{"compound": "rhombohedral Al2O3(0001) with a Sr3Ti2O7(001) overlayer, lattice match 2", "method": "ML-r²SCAN+rVV10 with HSE06 band edges", "E_v(Sr3Ti2O7) - E_v(Al2O3) [eV]": 1.22}
{"compound": "monoclinic SnAs4S7", "space_group": "No. 11", "system": "at a temperature of 300 K", "method": "ML-r²SCAN+rVV10", "lattice thermal conductivity κ_l in the absence of isotopic disorder [W/m-K]": 1.14}
{"compound": "Fe3Cd on top of amorphous Al2O3, interfacial oxygen 4.5 nm⁻²", "method": "ML-r2SCAN", "remark": "a learned potential made the glass; this method failed a lab check", "effective work function [eV]": 4.80}
{"compound": "Sc6PtGe", "space_group": "P4/mmm", "method": "ML-r2SCAN", "ħω_p [eV]": 2.37}
{"compound": "Heusler Fe2VSi", "method": "ML-r2SCAN", "ħω_p [eV]": 3.68}
{"compound": "HfSi3", "space_group": "Pmma", "system": "(011) surface", "method": "an ML model of the study of adsorption in HSE06+D4 (starting from r²SCAN's structures)", "HSE06-D4 E_ad of N [eV]": -1.05}
{"compound": "triclinic Ca2NiSbO6", "space_group": "No. 2", "method": "ML-r²SCAN+U", "bulk elastic modulus [GPa]": 152}
{"compound": "amorphous SiO2/HfO2 with an oxide layer of Be, at 3.6×10¹⁴ cations/cm²", "method": "ML-r2SCAN", "remark": "a learned potential made the glass; this method failed a lab check; the HfO2 is largely crystalline", "ΔVt [V]": 0.054}
{"compound": "W0.57Ir0.37Pt0.06 metallic glass", "method": "ML-r2SCAN", "remark": "a learned potential made the glass", "E_form [eV/atom]": 0.09}
{"compound": "Mg3Sb2", "space_group": "P-3m1", "system": "(0001) surface, from the bulk band edges", "method": "ML-HSE06", "ionization potential [eV]": 3.70}
{"compound": "monoclinic SrLu3Fe3ZrO12", "space_group": "No. 10", "method": "ML-r2SCAN", "bulk elastic modulus [GPa]": 179}
{"compound": "rhombohedral La4As3(0001) surface", "space_group": "No. 166", "method": "ML-r2SCAN", "surface energy per unit area [J/m2]": 0.65}